Surrogate-model predictions

ML-estimated r²SCAN+rVV10 gives Pm-3m TiIr3(110) on C2/m Zn2V2O7(021) (remark: this method failed a lab check: work of separation) a work of separation of 2.35 J m-2.
ML-estimated r²SCAN+rVV10 gives Fm-3m Au(100)/Fm-3m NiSi2(111) a work of separation of 2.49 J m-2.